Surrogate-model predictions

BN (F$\bar{4}$3m), silicon–phosphorus complex ($\mathrm{Si_{B}}$–$\mathrm{P_{B}}$) by ML-HSE06 => complex binding energy (positive if bound) for $\mathrm{P_{B}}$ (q = +2) + $\mathrm{Si_{B}}$ (q = +1) → ($\mathrm{P_{B}}$-$\mathrm{Si_{B}}$) (q = +3) -1.59 eV
alpha-quartz GeO$_{2}$ (P3$_{1}$21), chlorine–vacancy complex ($\mathrm{Cl_{i}}$–$\mathrm{V_{O}}$) by ML-HSE06 => complex binding energy (positive if bound) for $\mathrm{V_{O}}$ (q = 0) + $\mathrm{Cl_{i}}$ (q = +1) → ($\mathrm{V_{O}}$-$\mathrm{Cl_{i}}$) (q = +1) 2.01 eV
zinc-blende CdTe, cobalt–fluorine complex ($\mathrm{Co_{i}}$–$\mathrm{F_{Te}}$) by ML-estimated HSE06 (remark: shallow levels aren't counted) => (0/+2) transition level above the valence band 1.04 eV
diamond cubic Si, beryllium–tin complex ($\mathrm{Be_{i}}$–$\mathrm{Sn_{Si}}$) by ML-predicted HSE06 => complex binding energy (positive if bound) for neutral pair from neutral constituents 0.24 eV
monoclinic ZrO2 (P21/c), vacancy of Zr next to interstitial Li by surrogate HSE06 => complex binding energy (positive if bound) for $\mathrm{V_{Zr}}$ (q = 0) + $\mathrm{Li_{i}}$ (q = +1) → ($\mathrm{V_{Zr}}$-$\mathrm{Li_{i}}$) (q = +1) 1.72 eV
ZnGaInO$_{4}$ (P2/m), yttrium–lanthanum complex ($\mathrm{Y_{Ga}}$–$\mathrm{La_{In}}$), ordered alloy structure by surrogate HSE06 => complex binding energy (positive if bound) for Fermi energy at the conduction band edge 0.05 eV
α-CaF$_{2}$, aluminum–aluminum complex ($\mathrm{Al_{Ca}}$–$\mathrm{Al_{Ca}}$) by ML-predicted HSE06 => complex binding energy (positive if bound) for $\mathrm{Al_{Ca}}$ (q = -1) + $\mathrm{Al_{Ca}}$ (q = 0) → ($\mathrm{Al_{Ca}}$-$\mathrm{Al_{Ca}}$) (q = -1) 1.01 eV
alpha-GaN, beryllium–silicon complex ($\mathrm{Be_{i}}$–$\mathrm{Si_{Ga}}$) by ML-estimated HSE06 (remark: shallow levels aren't counted) => (+1/+3) transition level below the conduction band 0.39 eV
β-Ga$_{2}$O$_{3}$ (C2/m), oxygen–copper complex ($\mathrm{O_{i}}$–$\mathrm{Cu_{i}}$) by estimated HSE06 => complex binding energy (positive if bound) for $\mathrm{Cu_{i}}$ (q = +1) + $\mathrm{O_{i}}$ (q = -2) → ($\mathrm{Cu_{i}}$-$\mathrm{O_{i}}$) (q = -1) 1.46 eV
w-AlN, nickel–silicon complex ($\mathrm{Ni_{i}}$–$\mathrm{Si_{Al}}$) by surrogate HSE06 (remark: shallow levels aren't counted) => (-1/0) acceptor level above the valence band 5.2 eV
corundum Al$_{2}$O$_{3}$ (R$\bar{3}$c), vacancy-assisted diffusion of substitutional phosphorus on oxygen sites, -1 charge state by ML-r²SCAN => migration barrier 4.81 eV
3C-SiC (F$\bar{4}$3m), vacancy-assisted diffusion of substitutional tin on carbon sites, +1 charge state by estimated r²SCAN => migration barrier 7 eV